Estimates for ideal, clean interfaces

Crystal  Method  Remark  Work per unit area to separate the interface into two free surfaces [J/m2]
YH2(110) covered by Pd(110)  ML-predicted r2SCAN+rVV10  -  3.62
TmAu(110) covered by TaIr3(100)  ML-predicted r2SCAN+rVV10  -  4.04
ScB12(110) covered by TmAu(110)  ML-predicted r2SCAN+rVV10  -  3.26
LaRu2(100) covered by Zr(0001)  ML-predicted r2SCAN+rVV10  -  4.02
TeO2(101) covered by HfRu(110)  ML-predicted r2SCAN+rVV10  this method failed a lab check: work of separation  2.84
CuTe(001) covered by ErMg(110)  ML-predicted r2SCAN+rVV10  -  1.79
CuInSe2(110) covered by NiAs(10-10)  ML-predicted r2SCAN+rVV10  this method failed a lab check: work of separation  0.59
TlErS2(0001) covered by NiMnSb(111)  ML-predicted r2SCAN+rVV10  this method failed a lab check: work of separation  1.04